Rough figures, taken from calculations and perturbed at random

rhombohedral YOF, interstitially diffusing Ti in charge state +2, unpaired electrons: 2; approximate r2SCAN (remark: 1 of the search's elastic bands or relaxations gave no result, which could hide a lower path; r2SCAN's barrier changed by +0.44 eV from the smaller supercell to the larger, so it may not be converged in the cell's size; In r2SCAN the search met a form with two or more host atoms on other elements' sites, 3.8 eV under the path's top); migration energy (within the (0 0 1) plane): 4.27 eV
h-BN in P63/mmc, V_B vacancy beside C in place of one B atom; approximate HSE06 (remark: v_B can rearrange into a lower defect); complex binding energy for total charge 0: 1.19 eV